Estimated by a model fitted to DFT

| Compound | Symmetry | Case | Theory | Remark | Result |
|---|---|---|---|---|---|
| ZrO2 | P42/nmc | Al migration by the vacancy mechanism, tetragonal, on Zr's site, paired with a vacancy of Zr, charge -5 | ML-estimated DFT (r2SCAN) | - | migration barrier 2.57 eV |
| zinc blende indium phosphide | - | aluminum diffusing interstitially, 1+ charge state | surrogate DFT (r2SCAN) | - | migration barrier 1.25 eV |
| ordered zinc blende In0.5Ga0.5As | - | molybdenum diffusing interstitially, 1+ charge state | ML-estimated DFT (r2SCAN) | - | migration barrier 0.73 eV |
| MoS2 | P63/mmc | Cl migration by the interstitial mechanism, bulk 2H, charge +1 | ML-estimated DFT (r2SCAN) | - | migration barrier 0.58 eV |
| BN | F-43m | Ge on B's site next to La on B's site | ML-hybrid DFT (HSE06) | shallow levels aren't counted | (+2/+1) level relative to the valence band maximum 0.48 eV |
| ferroelectric orthorhombic hafnium oxide | - | Ni_i-Ni_i associate | estimated hybrid DFT (HSE06) | shallow levels aren't counted | (-2/-4) level relative to the valence band maximum 5.65 eV |
| hexagonal lanthanum oxide | - | barium diffusing interstitially, 2+ charge state | surrogate DFT (r2SCAN) | - | migration barrier 1.33 eV |
| rutile tin dioxide | P42/mnm, no. 136 | pair made of vanadium at an interstitial site and zirconium on the tin site | ML-predicted hybrid DFT (HSE06) | - | complex binding energy for Fermi level at the conduction band minimum (positive = bound) 0.29 eV |
| SiC | P63mc | Fe migration by the interstitial mechanism, 4H, charge +3 | ML-DFT (r2SCAN) | - | migration barrier 2.78 eV |
| C | Fd-3m | Pd migration by the interstitial mechanism, diamond-cubic, charge +2 | surrogate hybrid DFT (HSE06) | - | migration barrier 2.17 eV |
| zinc blende boron arsenide | - | vanadium diffusing interstitially, 2+ charge state | surrogate hybrid DFT (HSE06) | - | migration barrier 2.85 eV |
| wurtzite beryllium oxide | P63mc, no. 186 | V_Be-Hf_Be associate | estimated hybrid DFT (HSE06) | shallow levels aren't counted | (+2/+1) level relative to the valence band maximum 0.75 eV |
| beta-gallium oxide | - | Mo_Ga-Hf_Ga associate | ML-estimated hybrid DFT (HSE06) | - | complex binding energy for Hf_Ga^{+1} + Mo_Ga^{+1} -> (Hf_Ga-Mo_Ga)^{+2} (positive = bound) -0.32 eV |
| α-alumina | - | Cu_i-C_i associate | ML-predicted hybrid DFT (HSE06) | shallow levels aren't counted | (+2/+1) level relative to the valence band maximum 3.24 eV |
| zinc blende gallium antimonide | - | V_Ga-Ti_Ga associate | ML-estimated hybrid DFT (HSE06) | shallow levels aren't counted | (-1/-2) level relative to the valence band maximum 0.2 eV |
| rhombohedral lanthanum aluminate | R-3c, no. 167 | H_i-Sn_Al associate | ML-estimated hybrid DFT (HSE06) | shallow levels aren't counted | (+2/0) level relative to the valence band maximum 3.95 eV |
| wurtzite zinc oxide | - | Fe_i-C_i associate | estimated hybrid DFT (HSE06) | - | complex binding energy for C_i^{+1} + Fe_i^{+2} -> (C_i-Fe_i)^{+3} (positive = bound) -0.42 eV |
| α-gallium nitride | - | pair made of vanadium at an interstitial site and boron on the gallium site | estimated hybrid DFT (HSE06) | - | complex binding energy for B_Ga^{0} + vanadium_i^{+2} -> (B_Ga-vanadium_i)^{+2} (positive = bound) 1.22 eV |
| anatase titanium dioxide | - | F_O-Cu_Ti associate | ML-predicted hybrid DFT (HSE06) | - | complex binding energy for Cu_Ti^{-1} + F_O^{+1} -> (Cu_Ti-F_O)^{0} (positive = bound) 0.47 eV |
| diamond cubic Si | Fd-3m | Pt on Si's site next to interstitial Cu | ML-estimated hybrid DFT (HSE06) | - | complex binding energy for Pt_Si^{-1} + Cu_i^{0} -> (Pt_Si-Cu_i)^{-1} (positive = bound) 1.05 eV |
| HfZrO4 | Pc | Cd on Zr's site next to Mg on Zr's site, an ordered alloy | ML-predicted hybrid DFT (HSE06) | - | complex binding energy for Cd_Zr^{0} + Mg_Zr^{0} -> (Cd_Zr-Mg_Zr)^{0} (positive = bound) 1.22 eV |
| 2H-tungsten diselenide | - | Ta_W-Cu_W associate | surrogate hybrid DFT (HSE06) | - | complex binding energy for Fermi level in the middle of the gap (positive = bound) -0.16 eV |
| diamond-cubic germanium | Fd-3m, no. 227 | Fe_i-O_Ge associate | ML-predicted hybrid DFT (HSE06) | - | complex binding energy for O_Ge^{0} + Fe_i^{0} -> (O_Ge-Fe_i)^{0} (positive = bound) 1.3 eV |
| alpha-quartz germanium dioxide | P3121, no. 152 | Mn_i-Nb_Ge associate | ML-predicted hybrid DFT (HSE06) | - | complex binding energy for Nb_Ge^{0} + Mn_i^{0} -> (Nb_Ge-Mn_i)^{0} (positive = bound) 0.99 eV |
| bcc niobium | - | vacancy-mediated boron diffusion on the niobium sublattice | estimated DFT (r2SCAN) | - | migration barrier 1.2 eV |
| β-silicon nitride | - | K_i-Ti_Si associate | ML-estimated hybrid DFT (HSE06) | - | complex binding energy for Ti_Si^{-1} + K_i^{+1} -> (Ti_Si-K_i)^{0} (positive = bound) 1.01 eV |
| alpha-quartz silica | P3221, no. 154 | Sb_Si-Ga_O associate | ML-hybrid DFT (HSE06) | shallow levels aren't counted | (+2/+1) level relative to the valence band maximum 2.44 eV |
| alpha-calcium fluoride | - | Co_i-Sn_Ca associate | ML-predicted hybrid DFT (HSE06) | shallow levels aren't counted | (+3/+1) level relative to the valence band maximum 4.71 eV |
| sinoite (disilicon dinitride oxide) | - | Mo_Si-C_N associate | estimated hybrid DFT (HSE06) | - | complex binding energy for neutral pair from neutral constituents (positive = bound) 1.28 eV |
| InGaZnO4 (IGZO) | P2/m, no. 10 | S_O-Re_In associate, ordered alloy | ML-predicted hybrid DFT (HSE06) | - | complex binding energy for neutral pair from neutral constituents (positive = bound) 0.27 eV |
| bixbyite indium oxide | - | manganese diffusing interstitially, 1+ charge state | estimated DFT (r2SCAN) | - | migration barrier 0.83 eV |
| zinc blende gallium arsenide | - | V_As-Ti_Ga associate | ML-predicted hybrid DFT (HSE06) | - | complex binding energy for neutral pair from neutral constituents (positive = bound) 0.99 eV |